Surrogate-model predictions for materials that may not exist (not simulated directly).

We ran ML-r²SCAN on CsTlO2 (space group R-3m) and found that its hole effective mass in the ab plane is 1.97 m0.

We ran ML-r2SCAN+rVV10 on Al4Sb3As (space group I-42m) and found that its hole effective mass in the ab plane is 0.41 m0.